Predictions of a model fitted to DFT for materials that may not exist

Pd3Pt5Cd4 (Pmmm), (001) surface
functional: ML-r²SCAN
adsorption energy of O by r2SCAN: 1.55 eV

Ag2CdSiTeS3 (P1)
functional: ML-HSE
electronic permittivity: 6.14

amorphous Zn48As37Al15 oxide
functional: ML-r²SCAN+rVV10
remark: a learned potential made the glass
Young's modulus: 80 GPa

Y3Ni on amorphous Al2O3, with 4.5 interfacial O atoms per nm²
functional: ML-r²SCAN
remark: a learned potential made the glass; this method failed a lab check
effective work function: 3.25 eV

BaSc6CrSn3Se21 (P6/mmm)
functional: ML-r²SCAN+rVV10
formation energy: -1.18 eV per atom

Ca/ZnSe(001) contact
functional: ML-r²SCAN
interface energy: -4.67 J/m²

cubic MgAu(110) covered by CaF2-type NiSi2(111)
functional: ML-r²SCAN+rVV10
remark: this method failed a lab check
work of separation: 1.86 J/m²

CuTeBr (2L)
functional: ML-r²SCAN+rVV10
remark: this method failed a lab check
work of separation: 0.318 J/m²